These notes report only estimates from a machine-learned model of what the named methods would give, not calculations or measurements. Some random noise has been added.

Note that the ML-estimated r2SCAN interface segregation energy (lowest-energy interface site minus semiconductor bulk site) for an interface between amorphous Hf0.7Al0.3O1.59N0.18 and SiGe(001) containing Fe at an interstitial site (remark: an idealized interface; a learned potential made the glass) is -0.1 eV.
Based on ML-estimated r2SCAN, the dopant segregation energy (best interface site relative to the semiconductor interior, negative if the interface is preferred) for interstitial Mo placed at the amorphous Ca0.8Ge0.2O1.2-on-SiGe(001) interface (remark: an idealized interface; a learned potential made the glass) is estimated at about -0.5 eV.
For a substitutional P atom in the interfacial region of Pt3Si (cementite type)/Ge(111) (remark: an idealized interface), the ML-estimated r2SCAN segregation energy (best interface site versus semiconductor bulk, negative values favour pile-up) is -1.1 eV.
The value we adopt for the ML-estimated r2SCAN+rVV10 work of separation of W(110) in contact with PtSi(111) (MnP structure) across an interface containing O at 2.3 atoms per nm² (remark: this method has passed no lab check, and failed one on pairs that react) is about 3.5 J/m2.
Density functional theory with ML-estimated HSE06 puts the binding energy (neutral pair relative to its separate neutral parts, positive if bound) for the 1NN complex of Pt occupying one Ge site with Pd substituting for Si in SiGe at about 0.6 eV.
Q: What is the ML-estimated r2SCAN work of separation for the In(101)/HfSiO4(101) (zircon structure) interface after the addition of an amount of N equivalent to 0.65 ML (remark: not checked against measurements)? A: 1.04 J/m2.
For Au on the Ge sublattice paired with the S-on-Si substitution at nearest-neighbour distance in SiGe, ordered as zinc blende (the real alloy is random), ML-estimated HSE06 gives the binding energy (separated minus paired, all defects neutral) as about 1.9 eV.
The ML-estimated HSE06 neutral-pair binding energy (positive when the pair is more stable than its separate neutral parts) for the product of an extra O atom on the monolayer falling into the Mo monovacancy in monolayer MoSe2 is about 2.0 eV.
Modelling a complex of an interstitial W atom and a single Co interstitial at nearest-neighbour separation in SiGe (F-43m) with ML-estimated HSE06, one finds that the neutral complex binding energy is 0.9 eV.
This section concerns the Ru (hcp)/Si(110) heterointerface hosting Se occupying one Si site (remark: an idealized interface), whose segregation energy per dopant atom in ML-estimated r2SCAN is -2.01 eV.
The table lists the ML-estimated r2SCAN+rVV10 film-substrate work of separation (including relaxation, with the impurity remaining on the surface where it is more stable) for Ga(010) bonded to Sr-ended SrVO3(001) (cubic perovskite structure) with 4.1e14 H atoms per square centimetre in between (remark: this method has passed no lab check, and failed one on pairs that react) as 0.7 J/m².
For reference, the ML-estimated HSE06 binding energy (neutral pair relative to its separate neutral parts, positive if bound) for a single F interstitial adjacent to Cd on the Ti sublattice in SrTiO3 (I4/mcm) is 1.7 eV.
The short answer is that the ML-estimated HSE06 binding energy (drop in energy from two distant neutral defects to one neutral pair) for a complex of a single Mo vacancy and the Se_S substitutional defect at nearest-neighbour separation in bulk 2H-MoS2 is about 0.2 eV.
Question: For a substitutional Ca atom directly beside B at an interstitial site in Ge (Fd-3m) (remark: all defects neutral), what is the pair binding energy in ML-estimated HSE06? Answer: 3.5 eV.
